Values estimated by a neural network for known or invented materials (not first-principles results).

With ML-r2SCAN+rVV10, we obtain for P6/mmm TaB2(10-12) on P-3m1 HfS2(0001) (remark: this method failed a lab check) a work of interfacial separation of 1.51 J m-2.